Surrogate-model predictions

formula & functional & remark & work of separation [J/m^2] \\
\hline
Ce(001) on B-ended ScB2(0001) (aluminium diboride structure) & surrogate r2SCAN+rVV10 & this method has passed no lab check, and failed one on pairs that react & 5.1 \\
I4/mmm In(101) deposited on I4/mmm Ba2ZrO4(001) & surrogate r2SCAN+rVV10 & this method failed a lab check: work of separation & 0.7 \\
Pm-3m KHgF3(100) on Fm-3m GeTe(100) & surrogate r2SCAN+rVV10 & - & 1.5 \\
Im-3m Mo(110) deposited on Pm-3m KMgF3(100) & surrogate r2SCAN+rVV10 & this method failed a lab check: work of separation & 0.6 \\
Pnma NiGe(001) deposited on Fd-3m Bi2Ru2O7(100) & surrogate r2SCAN+rVV10 & - & 2.4 \\
Be(0001) on W-ended W2B(001) (CuAl2 structure) & surrogate r2SCAN+rVV10 & this method has passed no lab check, and failed one on pairs that react & 4.8 \\
film of Zn(0001) on InTaO4(010) (wolframite type) & surrogate r2SCAN+rVV10 & this method failed a lab check: a work of adhesion's change between two substrates & 0.9 \\
Pnma NiGe(001) deposited on Pm-3m NiAl(110) & surrogate r2SCAN+rVV10 & - & 2.4 \\